{"compound": "Pd2CoF9", "space_group": "C2, monoclinic", "method": "ML-r2SCAN+U", "predicted band gap [eV]": 0.20}